Surrogate-model predictions

ML-predicted HSE06 predicts that the Al-on-Si substitution as a nearest neighbour of a single N interstitial in 4H-SiC (P63mc) has a binding energy at E_F = mid-gap of 0.42 eV. ML-HSE06 gives the first-neighbour pair formed by an interstitial Fe atom and substitutional Sn on the Si site in silicon a complex binding energy, Sn_Si(0) + Fe_i(+1) → Sn_Si–Fe_i(+1) of 0.04 eV. surrogate HSE06 predicts that Ag substituting for Hf immediately neighbouring the Ag-on-Hf substitution in ferroelectric orthorhombic HfO2 has a fixed-charge binding energy for Ag_Hf(-3) + Ag_Hf(-3) → Ag_Hf–Ag_Hf(-6) of -1.08 eV. ML-HSE06 predicts that the nearest-neighbour pair of the In-on-Zr substitution and the Si_Zr substitutional defect in HfZrO4 (Pc) (an ordered alloy) has a binding energy (attraction positive) for In_Zr(-1) + Si_Zr(-2) → In_Zr–Si_Zr(-3) of -0.03 eV. estimated HSE06 predicts that one B atom in place of a host Ga atom immediately neighbouring Zr at a site normally held by Ga in wurtzite GaN (P63mc) has a neutral binding energy of 0.16 eV. ML-HSE06 gives carbon on the gallium site next to substitutional iron on the gallium sublattice in β-Ga2O3 a binding energy (positive if they attract) (C_Ga(+1) + Fe_Ga(+1) → C_Ga–Fe_Ga(+2)) of 0.18 eV. estimated HSE06 gives the F-on-O substitution adjacent to a single Cd atom replacing Al in α-Al2O3 an energy released by the reaction Cd_Al(-1) + F_O(+1) → Cd_Al–F_O(0) of 0.85 eV. surrogate HSE06 predicts that the Sr_Zr-Na_i complex in baddeleyite (ZrO2) has a binding energy in the neutral charge state of 4.05 eV. estimated HSE06 predicts that a complex of N on the O site and a C interstitial in bixbyite In2O3 (Ia-3) has a binding energy (positive if they attract) (N_O(+1) + C_i(+4) → N_O–C_i(+5)) of -0.1 eV. ML-estimated HSE06 gives a Nb_Si substitution beside substitutional B on the Si sublattice in β-Si3N4 (P63/m) a fixed-charge binding energy for B_Si(-1) + Nb_Si(-1) → B_Si–Nb_Si(-2) of -0.15 eV. estimated HSE06 predicts that the C_B substitutional defect adjacent to the Hf-on-B substitution in bulk hexagonal BN has a fixed-charge binding energy for C_B(+1) + Hf_B(+1) → C_B–Hf_B(+2) of -0.39 eV. ML-HSE06 predicts that the nearest-neighbour configuration of an interstitial Ga atom and the F_As substitutional defect in zinc-blende GaAs has a complex binding energy for total charge +1 of 2.24 eV. estimated HSE06 predicts that the nearest-neighbour configuration of Zr at a site normally held by Si and the Fe interstitial in alpha-quartz SiO2 (P3221) has a binding energy (attraction positive) for Zr_Si(0) + Fe_i(0) → Zr_Si–Fe_i(0) of 0.5 eV. ML-HSE06 predicts that the nearest-neighbour pair of the C-on-La substitution and the Mo-on-La substitution in hexagonal La2O3 (P-3m1) has a binding energy for all-neutral constituents of 1.86 eV. estimated HSE06 gives the La_Hf-V_Hf pair in hafnon, HfSiO4 a neutral-state association energy of 1.35 eV. surrogate HSE06 gives the first-neighbour pair formed by one Ca atom in place of a host Al atom and a single As atom replacing N in wurtzite AlN a complex binding energy for total charge +3 of 2.43 eV.